amorphous ZrO₂ covered by LaSn | ML-DFT (r2SCAN) (remark: a learned potential made the glass; this method failed a lab check) | effective workfunction Φ_eff 3.57 eV
W₂TaBiO₁₀ (Amm2), antisite tantalum on the tungsten sublattice, defect formation energy minimized over growth conditions | ML-r²SCAN with HSE06 band edges (remark: further charges may be stable) | formation energy (EF = Eg/2) 0.40 eV
Pa6Al5 (P-31m), (2-1-11) surface | ML-DFT (r2SCAN) | WF 3.59 eV
Fe₄MgBaSe₈ (P3̄1m) | ML-hybrid DFT (HSE06) | E_f -0.87 eV atom⁻¹